These calculated values have been blurred a little, so none is exact.

At the approximate r²SCAN level, the lowest energy found relative to the nearest pair (charge +2, 3.64 Å apart) for the O-Zr pair (O_N–Zr_Al) in AlN is about -0.2 eV.
Method: approximate HSE; property: transition level below conduction band (+1/0); structure: the As-Be pair (As_Si–Be_Si) in 4H-CSi (remark: at or just beyond a band edge in HSE06); value: about 3.50 eV.
The short answer is that the approximate HSE06 + SOC segregation energy from the bulk for Ga for Si in plane 2 (site 1, with 2 Ge and 2 Si as neighbours) at a contact of amorphous Ti0.33(Si,Ge)0.67 on Si0.5Ge0.5, sample 2 is about 0.1 eV.
For the F-H pair (F_i–H_i) in zincblende GeSi (F-43m, an ordered alloy) (remark: F_i can rearrange into a lower defect), the approximate HSE binding energy (positive if they attract) (between neutral defects) is about 1.64 eV.
When the La-Y pair (La_Hf–Y_Hf) in ferroelectric orthorhombic HfO2 (remark: the host may rearrange around La_Hf–Y_Hf(+2); the host may rearrange around La_Hf–Y_Hf(+1)) is treated with approximate HSE, the transition level above valence band (+2/+1) is about 0.36 eV.
Entry for a film of HfSiS(001) on Gd2Ti2O7(100) (remark: this method failed a lab check: a barrier's change between two metals on one substrate; 4f levels left out): approximate r2SCAN+rVV10 with HSE06 band edges hole barrier = 3.71 eV.
For the C-H pair (C_O–H_i) in bixbyite In2O3 (Ia-3) (remark: the host may rearrange around C_O–H_i(+3)), the transition level below conduction band (+3/+1) expected from approximate HSE is about 0.34 eV.
Next is TaBO4(100) with an InN(11-20) overlayer, where approximate r2SCAN+rVV10 with HSE06 band edges puts the conduction offset (film less substrate) at -2.43 eV.
The approximate r²SCAN number for the transition level above valence band (+2/0) of the Si-H pair (Si_Ga–H_i) in CuAu-I ordered As2GaIn (an ordered alloy) (remark: Si_Ga–H_i(+2) can rearrange into a lower defect) is about -0.01 eV.
If you need the work of separation for Pm-3m SrTl(111) on Pmmn Cu3Al(001), approximate r2SCAN+rVV10 gives 2.14 J/m².
In approximate HSE, the transition level above valence band (+2/+1) associated with the Ga-Ti pair (Ga_Hf–Ti_Hf) in monoclinic HfO4Zr (Pc, an ordered alloy) (remark: the host may rearrange around Ga_Hf–Ti_Hf(+1); the host may rearrange around Ga_Hf–Ti_Hf(+2)) is 0.28 eV.
The predicted valence offset (film less substrate) for HfSe2(0001) with a Mg2Ge(111) overlayer, using approximate r2SCAN+rVV10 with HSE06 band edges, is 0.3 eV.
If you need the hole barrier from the first layer into the second for In0.3125Al0.6875As0.25Sb0.75/AlSb on AlSb(001), approximate HSE06 + SOC gives about 0.05 eV.
In the approximate HSE description of As on Te's site next to interstitial H in zinc-blende CdTe (F-43m), the binding energy (positive if they attract) (between neutral defects) is 2.22 eV.
For a system consisting of the P-decorated Σ7(123) GB in Co (interstitial position 1), the approximate r2SCAN (Ansatz) segregation energy per defect is -1.32 eV.
